compound	space group	system	functional	remark	result
Hg4Sr5As2	Pmm2	-	ML-r2SCAN+D4	-	shear modulus 18.8 GPa
ScRu2Al2Si	P4/mmm	-	ML-r2SCAN	-	orientation-averaged linear expansion coefficient α(300 K) 8.4 ppm/K
Ta2Ca4O9	P63/m	Mn_Ta	ML-r2SCAN with HSE06 band edges	further charges may be stable	(0/-) CTL above the VBM 1.72 eV
amorphous aluminum silicon magnesium oxide (Si/(Al+Si+Mg) = 0.27, Mg/(Al+Si+Mg) = 0.2)	-	-	ML-r2SCAN	a learned potential made the glass	formation energy E_f -3.03 eV/atom
Al3Fe13	P3m1	-	ML-r2SCAN	-	estimated bandgap energy 0.00 eV
GaAgTi4C2	P63/mmc	-	ML-r2SCAN	-	ω_p 3.34 eV
Zn2CoCr(001)	P4mm	-	ML-RPBE	-	adsorption energy of atomic nitrogen at the GGA-RPBE level 0.27 eV
Ti3TaNa4Se8	R3m	-	ML-HSE06	-	estimated bandgap energy 0.74 eV
C17H14O4	P-1	-	ML-HSE06	-	electronic part of the relative permittivity (ε_el) 2.96
FeCuO3	Pmma	V_O (q = 0), O-rich growth conditions	ML-r2SCAN	-	ΔE_f 1.44 eV
Pd5NiMn2	I4/mmm	-	ML-r2SCAN	-	heat of formation -0.30 eV/atom
Ti3SiO6	Pbcm	-	ML-r2SCAN+U	-	shear modulus 85 GPa